Estimates for ideal, clean interfaces

With surrogate r2SCAN+rVV10, we obtain for Cmcm ZrSi2(021) on P63/mmc Tb(10-11) a work of interfacial separation of 3 J m-2.
Calculations on L12 ScRh3(100)/hexagonal close-packed Os(0001) with surrogate r2SCAN+rVV10 yield a work of interfacial separation of 5.2 J m-2.
With surrogate r2SCAN+rVV10, we obtain for β-Co(100)/MgCu2-type YNi2(111) a work of interfacial separation of 3.4 J m-2.
Calculations on the interface between Li(110) and ReB2(11−20) with surrogate r2SCAN+rVV10 (remark: this method has passed no lab check, and failed one on pairs that react) yield a work of separation (WoS) of 3 J m-2.
With surrogate r2SCAN+rVV10, we obtain for orthorhombic Na2PtO2(001)/half-Heusler ThNiSn(100) a work of interfacial separation of 1.3 J m-2.
With surrogate r2SCAN+rVV10, we obtain for tetragonal NbRu(110)/monoclinic TaSe3(001) a work of interfacial separation of 2.2 J m-2.
With surrogate r2SCAN+rVV10, we obtain for D03 Fe3Si(111)/scheelite-type SrZnF4(112) (remark: this method failed a lab check: work of separation) a work of interfacial separation of 1.7 J m-2.
Calculations on fcc Cu(110)/post-perovskite CaPtO3(010) with surrogate r2SCAN+rVV10 (remark: this method failed a lab check: work of separation) yield a work of interfacial separation of 3.1 J m-2.
With surrogate r2SCAN+rVV10, we obtain for cubic ScPd3(100)/palmierite-type Sr3V2O8(0001) (remark: this method failed a lab check: work of separation) a work of interfacial separation of 1 J m-2.
Calculations on P-6m2 TaN(11-20) on P42/mcm AgTaF6(001) with surrogate r2SCAN+rVV10 (remark: this method failed a lab check: work of separation) yield a work of interfacial separation of 1.6 J m-2.
With surrogate r2SCAN+rVV10, we obtain for hexagonal ScB2(0001)/hexagonal Ru(10-11) a work of interfacial separation of 5.9 J m-2.
Calculations on Cmcm YGe(010) on Fd-3m ZnGa2O4(110) with surrogate r2SCAN+rVV10 (remark: this method failed a lab check: work of separation) yield a work of interfacial separation of 1.9 J m-2.